Machine-learning estimates (not simulated directly)

A (10-12) slab of neptunium titanium boride NpTiB<sub>4</sub> in P6/mmm was studied in ML-DFT-r2SCAN, where its surface energy equals 2.67 J/m².

Within ML-DFT-r2SCAN, the silver scandium tin sulfide AgScSnS<sub>3</sub> in Pnma is found to have a static dielectric constant of 28.3.